Surrogate-model predictions

With ML-predicted r²SCAN+rVV10, we obtain for the ZrSi₂(010) [Cmcm]/RbO(011) [Immm] interface (remark: this method failed a lab check: work of separation) a work of separation of 0.55 J/m^2.

With ML-predicted r²SCAN+rVV10, we obtain for the Cr₅B₃(101) [I4/mcm]/Li(110) [Im3̄m] interface a work of separation of 2.75 J/m^2.

With ML-predicted r²SCAN+rVV10, we obtain for P-31m Ta2N(10-10) on P21/m HfSe3(001) (remark: this method failed a lab check: work of separation) a work of separation of 2 J/m^2.

Calculations on the Mo₃Ga(100) [Pm3̄n]/CoSi(100) [P2₁3] interface with ML-predicted r²SCAN+rVV10 yield a work of separation of 3.8 J/m^2.

Calculations on the CoSn(0001) [P6/mmm]/YN(100) [Fm3̄m] interface with ML-predicted r²SCAN+rVV10 (remark: this method failed a lab check: work of separation) yield a work of separation of 1.52 J/m^2.

With ML-predicted r²SCAN+rVV10, we obtain for the YbIn(100) [Pm3̄m]/MgO(100) [Fm3̄m] interface (remark: this method failed a lab check: work of separation) a work of separation of 0.65 J/m^2.

Calculations on the Bi₂O₂Se(103) [I4/mmm]/Mg₃P₂(110) [Ia3̄] interface with ML-predicted r²SCAN+rVV10 yield a work of separation of 1.33 J/m^2.

Calculations on the AgCd₂GaS₄(100) [Pmn2₁]/BaCl₂(100) [Pnma] interface with ML-predicted r²SCAN+rVV10 yield a work of separation of 0.65 J/m^2.

Calculations on Fm-3m Rh(100) on P-31m Ta2N(0001) with ML-predicted r²SCAN+rVV10 yield a work of separation of 6.99 J/m^2.

Calculations on the NbGe₂(0001) [P6₂22]/TiC(100) [Fm3̄m] interface with ML-predicted r²SCAN+rVV10 yield a work of separation of 2.3 J/m^2.

Calculations on the Al(110) [Fm3̄m]/ScSe(100) [Fm3̄m] interface with ML-predicted r²SCAN+rVV10 yield a work of separation of 1.08 J/m^2.

With ML-predicted r²SCAN+rVV10, we obtain for Li(110) bonded to Si-ended caesium chloride-type RuSi(111) (remark: this method has passed no lab check, and failed one on pairs that react) a work of separation of 2.54 J/m^2.